Crystal, Space group, Theory, Direct absorption edge (α = 1 μm⁻¹) [eV]
ordered K0.25Rb0.75F2, Pmmn, ML-r2SCAN+rVV10 shifted to the HSE06 gap, 3.70
ordered Ba0.5Ca0.5F2, I41/a, ML-r2SCAN shifted to the HSE06 gap, 9.15
TeOF2, Pnna, ML-r2SCAN+rVV10 shifted to the HSE06 gap, 5.12
magnesium indium selenide (MgIn2Se4), P-42m, ML-r2SCAN shifted to the HSE06 gap + spin-orbit coupling, 1.98